Estimates from a network trained on simulations for materials that may not exist (not calculations)

1. HfCuMn2 (space group No. 123): ML-r²SCAN Debye temperature 332 K
2. InAl5Rh6 (space group No. 71): ML-r²SCAN Debye temperature 470 K
3. Nb7Ta7P25 (space group No. 7): ML-r²SCAN Debye temperature 499 K
4. Pd2Cu2Hf (space group No. 87): ML-r²SCAN Debye temperature 289 K
5. Zr8V3Sb2Au3N5 (space group No. 2): ML-r²SCAN Debye temperature 383 K
6. AlBe3N3 (space group No. 14): ML-r²SCAN Debye temperature 1036 K
7. AlVWO6 (space group P42nm): ML-r2SCAN+U Debye temperature 662 K
8. In2Mg6La (space group No. 123): ML-r²SCAN Debye temperature 298 K
9. AuBa2Si3 (space group No. 70): ML-r²SCAN Debye temperature 299 K
10. RhMn2Hf3 (space group No. 123): ML-r²SCAN Debye temperature 319 K
11. GaPt4Ni (space group No. 65): ML-r²SCAN Debye temperature 287 K
12. GeSbS3 (space group No. 148): ML-r2SCAN+rVV10 Debye temperature 204 K
13. RbCs2F3 (space group No. 2): ML-r2SCAN+rVV10 Debye temperature 174 K
14. MnMgGe (space group No. 62): ML-r²SCAN Debye temperature 381 K
15. Rh3Al9Mg4Y4 (space group No. 63): ML-r²SCAN Debye temperature 426 K
16. In5Rh6Si (space group No. 71): ML-r²SCAN Debye temperature 327 K
17. Zn6Ge5O16 (space group Cmce): ML-r2SCAN+U Debye temperature 481 K
18. GaRu3Y4 (space group No. 1): ML-r²SCAN Debye temperature 255 K
19. NbSnTi4N2 (space group No. 187): ML-r²SCAN Debye temperature 519 K
20. Ti2Sc7Se2 (space group No. 44): ML-r²SCAN Debye temperature 389 K
21. InRbTe (space group No. 186): ML-r2SCAN+rVV10 Debye temperature 148 K
22. SnRu2Ba (space group No. 225): ML-r²SCAN Debye temperature 225 K
23. Bi2RhCe6 (space group No. 189): ML-r2SCAN+rVV10 Debye temperature 191 K
24. Bi2GaSc6 (space group No. 167): ML-r²SCAN Debye temperature 285 K